Formula  Symmetry  System  Functional  Result
triclinic C12H22N4  No. 2  -  ML-r²SCAN  mean lattice thermal conductivity with one isotope of each element at 300 K by the Boltzmann equation in r2SCAN 1.8 W/(m K)
triclinic LaCr7Fe8O24  No. 2  oxygen vacancy migration, ion charge: -2, path: the easiest  ML-HSE06 on a learned potential's paths  migration barrier 1.0 eV